All results below come from a machine-learned surrogate that estimates what the named method would give; none is a calculation or measurement. Some random noise has been added.

Modelling an interstitial Zn atom adjacent to an extra O atom between lattice sites in SiGe, ordered as zinc blende (the real alloy is random) with surrogate HSE06, one finds that the neutral-state binding energy is about 1.1 eV.
The surrogate r2SCAN relaxed interfacial work of separation for the interface between Pd(111) and spinel-type MgAl2O4(001) containing 1.3e15 C atoms per square centimetre (remark: not checked against measurements) is 0.3 J/m².
Next is one Pd atom in an interstitial position at the buried interface of Y3Ge5-covered Si(111) (remark: an idealized interface), where surrogate r2SCAN puts the segregation energy (minimum dopant energy over interface sites minus its energy within the semiconductor) at -1.1 eV.
The surrogate r2SCAN segregation energy per atom (most stable interface position minus a position inside the semiconductor) for Y3Si5 on Ge(110) with Sc at an interstitial site at the interface (remark: an idealized interface) is -2.6 eV.
For the nearest-neighbour configuration of the Fe interstitial and Bi substituting for Ge in rutile GeO2, we find the surrogate HSE06 neutral complex binding energy to be 0.3 eV.
Surrogate r2SCAN+rVV10 predicts the work of separation for the Al(111)/wurtzite-type AlN(10-10) interface after the addition of 8.1 atoms/nm² of N (remark: this method failed its lab check) to be 2.6 J/m2.
Turning to the Al monovacancy in zinc-blende AlAs after capturing interstitial F, the surrogate HSE06 pair dissociation energy (energy needed to split the neutral pair into isolated neutral defects) amounts to 1.69 eV.
Applied to the C_La substitutional defect immediately neighbouring Ru substituting for Al in LaAlO3 (R-3c) (remark: all defects neutral), surrogate HSE06 gives the binding energy as 1.0 eV.
If surrogate r2SCAN is used for substitutional Te at the junction of Hf5Ga3 and SiGe(110) (remark: an idealized interface), the resulting interface segregation energy (lowest-energy interface site minus semiconductor bulk site) is -2.03 eV.
What does surrogate r2SCAN+rVV10 give for the work of separation (relaxed, with the impurity staying on whichever surface gives the lower energy) of Zn(0001) on W-ended WC(0001) (tungsten carbide structure) with Al at a coverage of 0.11 ML where the two meet (remark: this method has passed no lab check, and failed one on pairs that react)? 2.9 J/m2.
The surrogate HSE06 prediction for the binding energy (energy released when two neutral defects form a neutral pair) of a defect pair in InGaAs2 (P-4m2) with the Ta-on-In substitution next to one O atom in an interstitial position is 1.9 eV.
System: one Al atom in an interstitial position immediately neighbouring the Br-on-O substitution in SnO2 (P42/mnm); functional: surrogate HSE06; binding energy (neutral pair relative to its separate neutral parts, positive if bound): -0.5 eV.
When the Na interstitial at the interface of Si(111) with an overlayer of ScPd3 (remark: an idealized interface) is treated with surrogate r2SCAN, the bulk-to-interface transfer energy (dopant energy at the best interface site minus that in the semiconductor) is -2.79 eV.
Within surrogate HSE06, the pair binding energy (energy of the isolated neutral defects minus that of the neutral pair) for the 1NN complex of substitutional Re with a substitutional Li atom in germanium comes to 1.45 eV.
